AcS (Fm-3m) was studied in ML-DFT-r2SCAN, where its interband ε2 (2 eV) equals 1.11. Ca2Pb4Au3O3 (P4mm, no. 99) was studied in ML-DFT-r2SCAN, where its states at the Fermi level equals 0.165 per eV per atom.